Estimates for ideal, clean interfaces

Crystal; Theory; Remark; Work of separation [J/m²]
Fm-3m LaH2(110) on Fm-3m Pd(110); surrogate r2SCAN+rVV10; -; 3.52
Ag2BaSnSe4 (001) grown on GaSb (110); surrogate r2SCAN+rVV10; -; 0.43
TiSi2 (010) [Fddd] grown on InP (111)A; surrogate r2SCAN+rVV10; this method failed a lab check: work of separation; 1.63
Pa (110) grown on Cu2CdSnS4 (001); surrogate r2SCAN+rVV10; this method failed a lab check: work of separation; 3.24
YIr2 (111) grown on Ni2B (110); surrogate r2SCAN+rVV10; -; 3.92
Cu3Al (001) grown on ScAl3 (100); surrogate r2SCAN+rVV10; -; 2.77
I41md TaP(103) on P-3m1 Co2AlSi2(0001); surrogate r2SCAN+rVV10; -; 2.32
CaTiO3 (100) grown on CsAu (110); surrogate r2SCAN+rVV10; -; 0.59
LiGa (111) grown on DyH2 (111); surrogate r2SCAN+rVV10; -; 1.02
Fd-3m LuIr2(100) on P4/mbm YB4(001); surrogate r2SCAN+rVV10; -; 4.54
molybdite-type MoO3 (100) with a Pb (001) overlayer; surrogate r2SCAN+rVV10; this method failed a lab check: a work of adhesion's change between two substrates; 0.61
TaIr3 (100) grown on Cu3Au (111); surrogate r2SCAN+rVV10; -; 4.06